{"formula": "RbNiGaBr6", "sg": "R-3m, No. 166", "xc": "ML-r²SCAN+U+rVV10", "hole effective mass mh* [m₀]": 3.5}